These calculated values have been blurred a little, so none is exact

We ran approximate DFT-HSE06 on a defect pair of Ca replacing Al and C replacing Al (Ca_Al–C_Al) in alpha-aluminum oxide in R-3c and found that its E_b ((C_Al-Ca_Al)′′ formed from C_Al′ + Ca_Al′, energy cost of separating the pair) is 0.6 eV.
We ran approximate DFT-HSE06 on a defect pair of Zr replacing Si and N replacing O (Zr_Si–N_O) in alpha-quartz silica in P3_221 and found that its E_b ((N_O-Zr_Si)^{••} formed from N_O^{•} + Zr_Si^{×} + h⁺, energy cost of separating the pair) is 1.46 eV.